Estimates for ideal, clean interfaces

With estimated r2SCAN+rVV10, we obtain for I41md NbAs(001) on P-3m1 Pr2O2S(01-11) (remark: this method failed a lab check: work of separation) a work of separation of 1.63 J/m².
Calculations on α-Th(100) covered by rhombohedral Ni3C(01-12) with estimated r2SCAN+rVV10 yield a work of separation of 4.18 J/m².
Calculations on cubic CoGa(110) covered by hexagonal LaZn5(11-21) with estimated r2SCAN+rVV10 yield a work of separation of 2.53 J/m².
Calculations on rhombohedral MgAl2Se4(0001) covered by cubic K2PdCl6(111) with estimated r2SCAN+rVV10 yield a work of separation of 0.25 J/m².
With estimated r2SCAN+rVV10, we obtain for monoclinic Ga2Se3(010) covered by cubic Cu3Au(100) (remark: this method failed a lab check: work of separation) a work of separation of 1.53 J/m².
Calculations on Na(110)/TaN-terminated Ta2N(10−11) (ε-Fe2N structure) with estimated r2SCAN+rVV10 (remark: this method has passed no lab check, and failed one on pairs that react) yield a work of separation of 1.17 J/m².
Calculations on fluorite-type PtIn2(111) covered by orthorhombic Ni2Ge(101) with estimated r2SCAN+rVV10 yield a work of separation of 2.04 J/m².
With estimated r2SCAN+rVV10, we obtain for rhombohedral KPrO2(10-14) covered by hexagonal Mg(10-11) (remark: this method failed a lab check: work of separation) a work of separation of 0.54 J/m².
Calculations on Sb(0001)/LiYF4(112) (scheelite structure) with estimated r2SCAN+rVV10 (remark: this method failed a lab check: a work of adhesion's change between two substrates) yield a work of separation of 0.23 J/m².
With estimated r2SCAN+rVV10, we obtain for tetragonal Rb2HgO2(001) covered by tetragonal ZrH2(101) (remark: this method failed a lab check: work of separation) a work of separation of 0.23 J/m².
Calculations on tetragonal MgF2(110) covered by hexagonal BaAgP(10-10) with estimated r2SCAN+rVV10 yield a work of separation of 0.34 J/m².
With estimated r2SCAN+rVV10, we obtain for Fm-3m TaC(100) on P63/m PrBr3(11-20) (remark: this method failed a lab check: work of separation) a work of separation of 0.4 J/m².
Calculations on tetragonal TmOI(001) covered by cubic ScSe(100) with estimated r2SCAN+rVV10 (remark: this method failed a lab check: work of separation) yield a work of separation of 0.78 J/m².
Calculations on tetragonal Pr2O2Te(101) covered by 4H-CdBr2(0001) [4H polytype] with estimated r2SCAN+rVV10 yield a work of separation of 0.3 J/m².
Calculations on orthorhombic Ba2ZnBi2(010) covered by trigonal SiO2(10-11) with estimated r2SCAN+rVV10 yield a work of separation of 1.41 J/m².
Calculations on cubic ZnAl2O4(100) covered by tetragonal ZnGa2Te4(001) with estimated r2SCAN+rVV10 yield a work of separation of 1.24 J/m².